Estimates for ideal, clean interfaces

Pt (001) on a rock salt-structured BaO (110) substrate / ML-r2SCAN+rVV10 (remark: this method failed a lab check: a work of adhesion's change between two substrates) / ideal work of separation 1.62 J m⁻²
C2/m TiO(20-1) on Fm-3m Yb(100) / ML-r2SCAN+rVV10 / ideal work of separation 1.44 J m⁻²
Be (0001) [P63/mmc]/TiC (100) [Fm-3m] interface / ML-r2SCAN+rVV10 / ideal work of separation 2.55 J m⁻²
Fe (110) [Im-3m]/Ta3N5 (001) [Cmcm] interface / ML-r2SCAN+rVV10 (remark: this method failed a lab check: work of separation) / ideal work of separation 2.72 J m⁻²
Nb (110) on a FeSi-structured RhSi (110) substrate / ML-r2SCAN+rVV10 (remark: this method has passed no lab check, and failed one on pairs that react) / ideal work of separation 3.95 J m⁻²
MgO (100) [Fm-3m]/K3AuO (100) [Pm-3m] interface / ML-r2SCAN+rVV10 / ideal work of separation 0.29 J m⁻²
ScPt (110) [Pm-3m]/Ti5Si4 (101) [P41212] interface / ML-r2SCAN+rVV10 / ideal work of separation 2.97 J m⁻²
TaMoN (001) [P4/nmm]/Be2C (111) [Fm-3m] interface / ML-r2SCAN+rVV10 (remark: this method failed a lab check: work of separation) / ideal work of separation 1.07 J m⁻²
Ir2Si (010) [Pnma]/InF3 (10-14) [R-3c] interface / ML-r2SCAN+rVV10 (remark: this method failed a lab check: work of separation) / ideal work of separation 1.41 J m⁻²
Pd (111) [Fm-3m]/RuAl2 (001) [Fddd] interface / ML-r2SCAN+rVV10 (remark: this method failed a lab check: work of separation) / ideal work of separation 4.52 J m⁻²
P-3m1 Ge2As2Te5(0001) on P63/mmc SrCuAs(0001) / ML-r2SCAN+rVV10 / ideal work of separation 0.94 J m⁻²
P63/mmc Ti2GaC(0001) on R-3c LaAlO3(0001) / ML-r2SCAN+rVV10 (remark: this method failed a lab check: work of separation) / ideal work of separation 2.02 J m⁻²
TbZn (110) [Pm-3m]/TaSe3 (001) [P21/m] interface / ML-r2SCAN+rVV10 / ideal work of separation 2.07 J m⁻²
Pm-3m CsHgF3(100) on R-3 ScCl3(0001) / ML-r2SCAN+rVV10 / ideal work of separation 0.27 J m⁻²
Pm-3m ErMg(111) on Cmcm CaAg(010) / ML-r2SCAN+rVV10 / ideal work of separation 1.53 J m⁻²
YZn (110) [Pm-3m]/YGe3 (010) [Cmcm] interface / ML-r2SCAN+rVV10 / ideal work of separation 2.72 J m⁻²
Ti3SiC2 (0001) [P63/mmc]/LiZnP (110) [F-43m] interface / ML-r2SCAN+rVV10 (remark: this method failed a lab check: work of separation) / ideal work of separation 2.76 J m⁻²
Tl (0001) on a rock salt-structured BaO (110) substrate / ML-r2SCAN+rVV10 (remark: this method failed a lab check: a work of adhesion's change between two substrates) / ideal work of separation 0.82 J m⁻²
Cr3Si (111) [Pm-3n]/Ti8C5 (0001) [R-3m] interface / ML-r2SCAN+rVV10 / ideal work of separation 5.93 J m⁻²
Na(110) on Sb2O3(100) (valentinite structure) / ML-r2SCAN+rVV10 (remark: this method failed a lab check: a work of adhesion's change between two substrates) / ideal work of separation 0.42 J m⁻²
Pa (110) [I4/mmm]/ZrO2 (101) [P42/nmc] interface / ML-r2SCAN+rVV10 (remark: this method failed a lab check: work of separation) / ideal work of separation 2.33 J m⁻²
LaZn (110) [Pm-3m]/W (100) [Im-3m] interface / ML-r2SCAN+rVV10 / ideal work of separation 3.88 J m⁻²
ScPt (110) [Pm-3m]/BeS (110) [F-43m] interface / ML-r2SCAN+rVV10 (remark: this method failed a lab check: work of separation) / ideal work of separation 1.45 J m⁻²
Pm-3m Cu3Au(100) on Ima2 Ba2In2O5(100) / ML-r2SCAN+rVV10 (remark: this method failed a lab check: work of separation) / ideal work of separation 2 J m⁻²